# ML estimates for possibly hypothetical materials

| Crystal | Space group | System | Functional | Remark | Result |
|---|---|---|---|---|---|
| AgNbO8As2 | C2/m | - | ML-r²SCAN | - | hole effective mass mp* 8.9 mₑ |
| Ni3GeO5 | P21/c | - | ML-r²SCAN | - | average linear thermal expansion coefficient at room temperature 8.0 ppm/°C |
| ErGeSn | P-62m | - | ML-r²SCAN | - | resistivity ρ at 300 K 37.7 μΩ·cm |
| amorphous Y-Al-Zr-O (cation ratio Y:Al:Zr = 47:28:25) | - | - | ML-r2SCAN+rVV10 | a learned potential made the glass | Young's modulus (Y) 126 GPa |
| ZnS0.0625Te0.9375/In0.125Al0.875As0.125P0.0625Sb0.8125 heterostructure on a (001) InP substrate | - | - | ML-HSE06+SOC | this method failed a lab check | valence-band offset (ZnS0.0625Te0.9375 minus In0.125Al0.875As0.125P0.0625Sb0.8125) -0.41 eV |
| VSn2/aluminum nitride (10-10) | - | - | ML-r2SCAN with HSE06 band edges | this method failed a lab check | Schottky barrier height for electrons 2.37 eV |
| Ga2MgSiN4 | I-42m | As substitutional on Si | ML-r2SCAN with HSE06 band edges | further charges may be stable | acceptor level (0/-) above Ev 3.95 eV |
| amorphous Ga0.8Ta0.2O1.7 on monolayer MoTe2 | - | - | ML-r2SCAN with hybrid band edges | a learned potential made the glass; this method failed a lab check | conduction band offset (Ga0.8Ta0.2O1.7 relative to MoTe2) 0.21 eV |